Approximate values from a learned model for real and hypothetical materials

[ML-DFT (r2SCAN)] SmOF (Pnma), T = 300 K: κL (isotopically pure) = 4 W/(m·K)
[ML-r2SCAN+rVV10] Fm-3m KCl(110) on P42/mnm CrO2(100) (remark: this method failed a lab check): work of separation = 0.4 J/m²
[ML-r2SCAN with HSE06 band edges] interface between Ca5Ag3 and AlGaN2(10-10) (remark: this method failed a lab check): Ec − EF at the interface = 1.9 eV
[ML-r2SCAN with hybrid band edges] film of a-Ti0.7V0.3O2.15 on GaN (remark: a learned potential made the glass; this method failed a lab check): barrier height for electrons going from GaN to Ti0.7V0.3O2.15 = 0.5 eV
[ML-r2SCAN+rVV10] YLuAg4Bi2Se8 (P2): mh* = 0.4 m_e
[ML-DFT (r2SCAN)] ZnCu5P (P4/mmm): formation energy from the elements = -0.1 eV/atom
[ML-r2SCAN+U+rVV10] ordered K1.5Rb1.5Cr2Br9 (P-3m1): electron effective mass = 2.4 m_e
[an ML model of a dielectric-dependent hybrid+SOC] interface of SrxCa1−xSnO3 (x = 0.5) with CaxSr1−xGeO3 (x = 0.5), pseudomorphic on SrTiO3(001) (remark: this method failed a lab check): barrier height for electrons going from Sr0.5Ca0.5SnO3 to Ca0.5Sr0.5GeO3 = -1.6 eV
[ML-DFT (r2SCAN)] Be26Si3P16 (C222), temperature: 300: isotopically pure average lattice thermal conductivity at 300 K (r2SCAN, BTE) = 13 W/(m·K)
[ML-DFT (r2SCAN)] Ga7Hf (Fm-3m): G = 12 GPa
[ML-DFT (r2SCAN)] Ca2InN (Cmcm): formation energy from the elements = -0.8 eV/atom
[ML-DFT (r2SCAN)] La2S3 (P21/m): electronic part of the relative permittivity (εel) = 6.2
[ML-r2SCAN+rVV10 with HSE06 band edges] monolayer ZrSe2 on IrTe2 (remark: this method failed a lab check): Ec − EF at the interface = 0.3 eV
[ML-DFT (r2SCAN)] Rb2LiGaF6 (Fm-3m): G = 27 GPa
[ML-r2SCAN+U] Mo5Mn3MgCa6O22 (I4/mmm): mh* = 2.7 m_e
[ML-DFT (r2SCAN)] V2ZrCaO8 (I-4m2): isotopically pure average lattice thermal conductivity at 300 K (r2SCAN, BTE) = 6 W/(m·K)
[ML-DFT (r2SCAN)] Rh, dilute Ta solute: heat of solution with respect to the pure elemental solute = -2.3 eV
[ML-r2SCAN+rVV10] AlY2S (I41/amd), neutral Vac(Y) center, at the Y-rich extreme: E_form = 3.0 eV
[ML-r2SCAN with HSE06 band edges] interface between Nb2Se3 and 6H-SiC(0001) (remark: this method failed a lab check): Ec − EF at the interface = 0.4 eV
[ML-r2SCAN+rVV10] P-3m1 PtTe2(0001) on Pmc21 AlGaN2(110) [wurtzite (10-10)] (remark: this method failed a lab check): work of separation = 0.5 J/m²
[ML-r2SCAN+rVV10 with HSE06 band edges] cubic Na(110)/trigonal TiS2(0001) interface (remark: this method failed a lab check): Ec − EF at the interface = 0.2 eV
[ML-DFT (r2SCAN)] PtPd3Ga4InTb2 (P4/mbm): plasma frequency = 4.6 eV
[ML-hybrid DFT (HSE06)] Li3GdAs2 (P-3m1), interstitial As (remark: further charges may be stable): ε(-1/0) − Ev = 0.3 eV
[ML-DFT (r2SCAN)] Sr4CaO5 (R-3m), (10-11) surface: ionisation energy = 3.6 eV